Estimates, from a fitted model

# ML-estimated bandgap [electronvolts]; ML-estimated bulk modulus [GPa]; ML-estimated Debye temperature Θ_D [K]; ML-estimated melting point [K]; ML-estimated coefficient of thermal conductivity [W m⁻¹ K⁻¹]
BaZrS0.5Se2.5 is 1.33 60 229 1677 0.92
NH4Cd0.9Hg0.1Cl3 is 4.52 16.9 206 510 0.90
Sn0.57Al0.43O2 is 4.48 220 647 1943 23.6
I1 Mo1 Na3 O4 (No. 129) is 4.10 29.0 251 1016 1.56
Br1 Er1 O5 Si1 Te1 is 4.10 65 315 1307 1.83
I6 Rb2 Se1 is 1.27 13.6 109 686 0.458
EuDyCoH3O6 is 2.83 117 415 1357 3.37
K1 O12 Sb3 Se2 is 3.94 44.7 299 1121 2.54
Al0.92Mn0.08N (No. 186) is 5.04 202 853 2409 22.6
K4Hf0.75Zr2.25Se15 is 1.78 24.3 188 1079 0.86
Te0.196RuS1.764 is 1.21 172 485 1733 10.6
ZrO1.8Se0.2 is 3.83 179 510 2380 4.56
Ba4GdAsO8 is 4.29 88 312 1924 1.45
Cr0.26Fe2.34Al0.21O4 is 2.06 198 573 1754 6.9
MoS1.99Te0.01 (P63/mmc) is 1.81 54 307 1572 74
Li2FeS1.94Se0.06O8 is 3.28 53 467 980 2.56
Eu1 Lu1 O9 W2 is 3.95 131 349 1762 3.48
I1 O4 Pr1 Yb2 is 3.08 82 275 2130 2.85
Sr1.8Ba0.2Ta2O7 is 4.13 120 397 1914 1.60
Cu6PS5Cl0.9Br0.1 is 2.24 74 283 1129 0.87
GeS0.7Se0.3 is 1.45 38.4 251 871 1.44
Cd3AsP is 0.22 60 207 1050 1.81
Ge3 Pr1 Sb1 Se13 Sr4 is 1.76 37.6 212 1225 0.496
EuNaP0.4As0.6 is 0.84 37.0 246 1412 1.63
O4 P1 Ta1 (No. 52) is 3.60 89 412 1444 3.58
Sr2Te0.9W2.1O8 (No. 15) is 2.66 64 278 1382 1.77
Cd0.2Fe0.8BiClO2 is 1.83 61 245 1141 1.21
Br4 Sm2 Te1 is 2.45 32.6 168 1129 0.67
Pb2.5Sn0.5O4 is 2.53 47.0 204 1069 1.18
Sr2Sc0.6In1.4O5 is 3.94 115 383 1954 2.03
Lu0.7Er0.3VO4 is 3.65 141 409 1987 6.3
Ag1 In2 Se4 Tl1 is 1.30 34.4 164 996 0.454